Surrogate-model predictions

surrogate r²SCAN+rVV10 run on TiAl3 (001) (I4/mmm)/Cr5B3 (101) (I4/mcm) junction finished: W_sep = 4.98 J m-2
surrogate r²SCAN+rVV10 run on ThNi2 (10-10) (P6/mmm)/Rh2P (111) (Fm-3m) junction finished: W_sep = 3.4 J m-2
surrogate r²SCAN+rVV10 run on Pm-3m Ni3Ge(111) on P42/nmc ZrO2(001) (remark: this method failed a lab check: work of separation) finished: W_sep = 1.14 J m-2
surrogate r²SCAN+rVV10 run on AgInSe2 (101) (I-42d)/CeO2 (110) (Fm-3m) junction finished: W_sep = 0.54 J m-2